Estimates for ideal, clean interfaces

1. trigonal Sb2Te(0001)/orthorhombic ZrSi2(010) junction: ML-predicted r2SCAN+rVV10 ideal work of separation (W_sep) 1.59 J m-2
2. tetragonal CoPt(101)/tetragonal NbTe4(111) junction: ML-predicted r2SCAN+rVV10 ideal work of separation (W_sep) 1.86 J m-2
3. hexagonal Ta5N6(0001)/cubic HfRu(111) junction: ML-predicted r2SCAN+rVV10 ideal work of separation (W_sep) 3.57 J m-2
4. cubic YPt3(110)/cubic GaAs(100) junction: ML-predicted r2SCAN+rVV10 (remark: this method failed a lab check: work of separation) ideal work of separation (W_sep) 3.01 J m-2
5. Ru(0001)/TiAl-terminated Ti3AlC(001) interface: ML-predicted r2SCAN+rVV10 (remark: this method has passed no lab check, and failed one on pairs that react) separation work 4.38 J m-2
6. Fm-3m DyH2(111) on I-42m Cu2CdGeTe4(001): ML-predicted r2SCAN+rVV10 (remark: this method failed a lab check: work of separation) ideal work of separation (W_sep) 1.15 J m-2
7. orthorhombic Rb2S3(100)/cubic ZnTe(110) junction: ML-predicted r2SCAN+rVV10 ideal work of separation (W_sep) 0.57 J m-2
8. cubic MgPd(100)/orthorhombic Zr3AlN(021) junction: ML-predicted r2SCAN+rVV10 ideal work of separation (W_sep) 4.07 J m-2